# Learned estimates of DFT results for known or invented materials (not calculations)

With ML-r²SCAN, we obtain for La6Zn2B3Pd18O (space group P-62m) a plasma frequency of 2.57 eV.
Calculations on Y6IrTe5 (yttrium iridium telluride) (space group C2/m) with ML-r²SCAN yield a shear modulus of 32.2 GPa.
Calculations on the (1 1 0) surface plane of IrCoSb (iridium cobalt antimonide) (space group F-43m) with ML-r²SCAN yield a surface energy of 1.28 J/m².
Calculations on an In0.125Al0.875As/Si0.5Ge0.5 heterostructure, strained to GaAs (001) with ML-HSE06 + spin-orbit coupling (remark: this method failed a lab check) yield an electron barrier from the first layer into the second of -0.28 eV.
With ML-r²SCAN+rVV10 with HSE06 band edges, we obtain for a ZnCN2(110)/HfS3(001) stack a valence offset (film less substrate) of -0.36 eV.
With ML-r²SCAN+rVV10, we obtain for AcBrGeMg (space group R-3m) a mean electron effective mass of 0.53 electron masses.
With ML-r²SCAN, we obtain for O12Rb2Se3Si (space group R-3m) an electronic permittivity by r2SCAN of 3.22.
Calculations on ThRu4Sb2As10 (space group C2/m) with ML-r²SCAN yield a shear modulus of 93 GPa.
With ML-r²SCAN, we obtain for a-Al2O3 with a Ta3Zn metal gate (remark: a learned potential made the glass; this method failed a lab check) an effective work function of 3.91 eV.
Calculations on largely disordered Pt3Lu on amorphous ZrO2 with 4.5 O/nm² between them with ML-r²SCAN (remark: a learned potential made the glass; this method failed a lab check) yield an effective work function of 4.92 eV.
Calculations on the (001) surface of Sr2CaO3 (space group C2/c) (from the bulk band edges) with ML-r²SCAN yield an ionization potential of 4.15 eV.
With ML-r²SCAN, we obtain for CHo3Sb2(1 3 0) (space group Cmmm) a work function of 4.09 eV.